{"formula": "GaRh6AuAs3", "sg": "P-6m2", "xc": "ML-r2SCAN meta-GGA", "bulk modulus K [GPa]": 200}
{"formula": "Be32Mn2Ta7Mg2As26", "sg": "P4/mmm", "xc": "ML-r2SCAN meta-GGA", "bulk modulus K [GPa]": 107}